Rough figures, taken from calculations and perturbed at random.

Question: For vacancy-mediated Ta diffusion on the Rh sublattice in Rh (Fm3̄m, cubic, fcc), what is the highest transition state energy for dopant hopping in approximate DFT (r2SCAN)? Answer: 1.38 eV.
In approximate hybrid DFT (HSE06), the highest transition state energy for dopant hopping associated with vacancy-mediated In diffusion on the Ga sublattice in Ga₂O₃ (C2/m, monoclinic, β-phase, triply negative) (remark: The r2SCAN search in the smaller supercell gave a path whose top lies 0.4 eV above this path's highest saddle in that same cell) is 1.6 eV.
We report the approximate r²SCAN+rVV10 with HSE06 band edges n-type Schottky barrier for cubic BeSe(111)A with a fcc Ni(111) overlayer (remark: this method failed a lab check: a barrier's change between two metals on one substrate) as 2.1 eV.
For the upper bound on the 3D migration barrier for vacancy-mediated B diffusion on the C sublattice in SiC (P6₃mc, hexagonal, 4H, singly negative), the approximate DFT (r2SCAN) value is about 4.72 eV.
The approximate hybrid DFT (HSE06) functional places the E_CBM - E(-/0) for C_O in beta-Ga₂O₃ (C2/m, monoclinic) at 0.07 eV.
We consider Pb incorporated on Ge or Si sites at the boundary between the Si₀.₇₅Ge₀.₂₅ layer and the underlying Si(001) (1.69 × 10¹⁴ atoms per square centimeter) (remark: the alloy is an ordered stand-in), for which the approximate DFT (r2SCAN) impurity segregation energy (interface minus bulk Si₀.₇₅Ge₀.₂₅) is 0.0 eV.
For a system consisting of a film of Sc₅Si₃ on Si(111), with P segregated at the interface (remark: this method failed its lab check), the approximate r²SCAN with HSE06 band edges p-type Schottky barrier is about 0.62 eV.
The approximate hybrid DFT (HSE06) data give the binding energy (energy released on pairing) for Fermi level at the valence band maximum for the N_S-N_S associate in 2H-MoS₂ as about 0.6 eV.
The approximate hybrid DFT (HSE06) data give the binding energy (energy released on pairing) for Fermi level in the middle of the gap for the Y_Hf-W_Hf associate in ordered Hf₀.₅Zr₀.₅O₂ (Pc, monoclinic, atomically ordered alloy) as about 0.44 eV.
The approximate DFT (r2SCAN) value of the E(-/0) - E_VBM for the V_O-Sr_Hf associate in ordered Hf₀.₅Zr₀.₅O₂ (Pc, monoclinic, atomically ordered alloy) is about 4.3 eV.
Going by approximate hybrid DFT (HSE06), the migration barrier E_m in the [0 0 1] direction for Auᵢ diffusion in ZrSiO₄ (I4₁/amd, tetragonal, zircon-type, singly negative) should be 0.5 eV.
In the approximate DFT (r2SCAN) description of a Σ5(210) copper grain boundary with sulfur segregated to interstitial site 1 in a 2-fold supercell, the segregation energy normalized by the number of defects is -0.77 eV.
